Estimates, from a fitted model

# ML-estimated modulus of compression [GPa]; ML-estimated thermal conductivity [W/m·K]; ML-estimated volume per atom V₀ [Å³]
SbSi4 | 70, 13, 22.3
Br2Cl4O3S2 | 7.5, 0.9, 24.8
SiSnTi2 | 119, 16, 17.47
Be2Ca3O5 (space group P21/c, No. 14) | 111, 5.3, 11.83
Sr3CaNb2O9 | 124, 2.1, 13.88
LiH4C6SN3O3 | 15.6, 2.5, 11.07
MnRhSe (space group P-62m, No. 189) | 99, 3.5, 16.74
BCoS3 | 56, 5.3, 15.73